According to ML-HSE06 with spin–orbit coupling, AlAs0.75P0.25/In0.25Al0.125Ga0.625P on GaAs(001) (remark: this method failed a lab check) has a valence band discontinuity ΔE_v (positive if higher in the first layer) of -0.19 eV.

According to ML-r2SCAN with HSE06 band edges, antisite silicon on the germanium sublattice in orthorhombic SiGe₂O₄ (space group C222₁) (defect formation energy minimized over growth conditions) (remark: further charges may be stable) has a defect formation energy at mid-gap of 3.13 eV.